Estimated by a model fitted to DFT

[ML-estimated r2SCAN+rVV10] PrMg(100)/MnPd(101) junction: separation work = 2.83 J m-2
[ML-estimated r2SCAN+rVV10] Hf5Ge3(10-10)/ZrSi2(010) junction: separation work = 4.33 J m-2
[ML-estimated r2SCAN+rVV10] Pmmn TaNi3(010) on P213 FeSi(100) (remark: this method failed a lab check: work of separation): separation work = 5.23 J m-2
[ML-estimated r2SCAN+rVV10] hexagonal C(0001)/AgGaTe2(101) junction (remark: this method failed a lab check: work of separation): separation work = 0.25 J m-2
[ML-estimated r2SCAN+rVV10] Rb2HgO2(101)/MgTe(11-20) junction: separation work = 0.59 J m-2
[ML-estimated r2SCAN+rVV10] Co2Al9(011)/YZn(110) junction: separation work = 2.65 J m-2
[ML-estimated r2SCAN+rVV10] Si2N2O(110)/MgPdF6(01-12) junction: separation work = 1.54 J m-2
[ML-estimated r2SCAN+rVV10] Pm-3m ScAl3(110) on Fm-3m Yb(111): separation work = 1.94 J m-2
[ML-estimated r2SCAN+rVV10] P4/mmm TiAlN2(001) [rock salt (100)] on Fm-3m Rb2TeCl6(111) (remark: this method failed a lab check: work of separation): separation work = 1.28 J m-2
[ML-estimated r2SCAN+rVV10] P4/mmm TaRu(111) on P63/mmc C(0001): separation work = 1.32 J m-2
[ML-estimated r2SCAN+rVV10] MgI2(0001)/NaBiO3(0001) junction: separation work = 0.19 J m-2
[ML-estimated r2SCAN+rVV10] Pm-3m FeCo(110) on P4/mmm BaNb7O9(001): separation work = 1.94 J m-2
[ML-estimated r2SCAN+rVV10] HfGe2(010)/ZrMo2(110) junction: separation work = 3.91 J m-2
[ML-estimated r2SCAN+rVV10] Pm-3m LaZn(110) on I41/a SrAu2O4(112) (remark: this method failed a lab check: work of separation): separation work = 5.06 J m-2
[ML-estimated r2SCAN+rVV10] Ni3Ge(111)/Pt2B(10-10) junction: separation work = 3.61 J m-2
[ML-estimated r2SCAN+rVV10] P63/mcm Ta5N6(0001) on R-3m B6O(10-11) (remark: this method failed a lab check: work of separation): separation work = 3.34 J m-2
[ML-estimated r2SCAN+rVV10] MnIr(110)/AlSb(110) junction (remark: this method failed a lab check: work of separation): separation work = 2.59 J m-2
[ML-estimated r2SCAN+rVV10] Fe3Al2Si3(001)/Sr2NBr(0001) junction: separation work = 0.53 J m-2
[ML-estimated r2SCAN+rVV10] BaSnF6(01-12)/Zr3GeO8(001) junction: separation work = 1.13 J m-2
[ML-estimated r2SCAN+rVV10] rhombohedral BaTiO3(11-20)/Cu2SiSe3(010) junction: separation work = 1.46 J m-2
[ML-estimated r2SCAN+rVV10] Tm(0001)/Hf2N2S(01-11) junction (remark: this method failed a lab check: work of separation): separation work = 2.6 J m-2
[ML-estimated r2SCAN+rVV10] TaN(10-11) (P-6m2)/hexagonal ZnS(10-10) junction (remark: this method failed a lab check: work of separation): separation work = 1.87 J m-2
[ML-estimated r2SCAN+rVV10] Nb(110)/Ag2BaGeS4(110) junction (remark: this method failed a lab check: work of separation): separation work = 2.26 J m-2
[ML-estimated r2SCAN+rVV10] NaCl(001) (rock salt type) with a CoAl(110) overlayer (remark: this method failed a lab check: a work of adhesion's change between two substrates): ideal work of separation (W_sep) = 0.32 J m-2
[ML-estimated r2SCAN+rVV10] CoGa(110)/AlP(110) junction (remark: this method failed a lab check: work of separation): separation work = 1.72 J m-2
[ML-estimated r2SCAN+rVV10] NiAl(111)/Au(111) junction: separation work = 2.93 J m-2
[ML-estimated r2SCAN+rVV10] RbLuSe2(10-14)/Li3Sb(111) junction: separation work = 0.59 J m-2
[ML-estimated r2SCAN+rVV10] Fd-3m LaRu2(110) on Im-3m Ta(110): separation work = 4.53 J m-2
[ML-estimated r2SCAN+rVV10] Fm-3m Pt(110) on P4/mmm TiAl(110): separation work = 5.52 J m-2
[ML-estimated r2SCAN+rVV10] Cu3Sn(021)/IrO2(101) junction: separation work = 1.99 J m-2
[ML-estimated r2SCAN+rVV10] MnPt(110)/ZrW2(110) junction: separation work = 4.44 J m-2
[ML-estimated r2SCAN+rVV10] Fm-3m Rh2P(111) on Fm-3m BaSe(100) (remark: this method failed a lab check: work of separation): separation work = 1.06 J m-2